Surrogate-model predictions

HfO2 (Pca21), F on O's site next to Na on Hf's site by ML-estimated HSE06 -> complex binding energy (F_O^• + Na_Hf′′′ ⇌ (F_O-Na_Hf)′′, energy released on pairing) 1.26 eV